Machine-learning estimates, not calculations

* α-Al2O3 (R-3c), Mg replacing an Al atom next to Nb in place of one Al atom: estimated HSE06 (remark: shallow levels aren't counted) -1/-2 thermodynamic level below the CBM 0.6 eV
* monoclinic ZrO2, vacancy of O next to a vacancy of Zr: ML-predicted HSE06 (remark: shallow levels aren't counted) -2/-3 level below the conduction band minimum 0.24 eV
* zircon (ZrSiO4), Sr on Zr's site next to W on Zr's site: surrogate HSE06 (remark: shallow levels aren't counted) E_C − ε(+2/+1) 5.94 eV
* zinc-blende SiGe, interstitial C beside substitutional P on the Si sublattice, an ordered alloy: surrogate HSE06 (remark: shallow levels aren't counted) +1/0 thermodynamic level below the CBM 0.63 eV
* wurtzite GaN (P63mc), Al on Ga's site next to interstitial vanadium (V, which isn't a vacancy): estimated HSE06 (remark: shallow levels aren't counted) (+/0) CTL below the CBM 0.29 eV
* monoclinic HfO2, one K atom in an interstitial position with S at a site normally held by O as its nearest neighbour: ML-estimated HSE06 (remark: shallow levels aren't counted) transition level below conduction band (+3/+1) 3.84 eV
* IGZO (P2/m), Ga vacancy paired with an interstitial vanadium atom, an ordered alloy: ML-predicted HSE06 (remark: shallow levels aren't counted) transition level below conduction band (+2/+1) 2.62 eV
* h-BN (P63/mmc), Sb-on-B substitution and Hf substituting for B on neighbouring sites: ML-HSE06 (remark: shallow levels aren't counted) distance of the +1/0 level below the conduction band 1.92 eV
* A-type La2O3, nearest-neighbor pair of Se replacing an O atom and C in place of one O atom: ML-estimated HSE06 (remark: shallow levels aren't counted) transition level below conduction band (-1/-2) 1.46 eV
* wurtzite BeO, C_O substitutional defect next to a single P atom replacing O: estimated HSE06 (remark: shallow levels aren't counted) energy of the +2/+1 transition below the conduction band bottom 7.31 eV
* zinc-blende GaSb, Fe_Ga-Na_Ga pair: surrogate HSE06 (remark: shallow levels aren't counted) energy of the 0/-1 transition below the conduction band bottom 0.65 eV
* β-Ga2O3, complex of one F atom in place of a host O atom and substitutional Nb on the Ga site at nearest-neighbour separation: ML-estimated HSE06 (remark: shallow levels aren't counted) transition level below conduction band (+3/+2) 1.82 eV
* bixbyite In2O3, arsenic atom occupying an indium site paired with a fluorine interstitial: ML-estimated HSE06 (remark: shallow levels aren't counted) +1/-1 level below the conduction band minimum 0.02 eV
* cubic diamond (C), Cu_i-H_i pair: ML-HSE06 (remark: shallow levels aren't counted) transition level below conduction band (0/-1) 0.01 eV
* rhombohedral LaAlO3, Y_Al-N_i complex: ML-predicted HSE06 (remark: shallow levels aren't counted) depth of the +1/0 level below the CBM 3.07 eV
* CuAu-I ordered InGaAs2, Sb at an In site beside S in place of one As atom, an ordered alloy: surrogate HSE06 (remark: shallow levels aren't counted) CBM-referenced depth of ε(+3/+1) 0.47 eV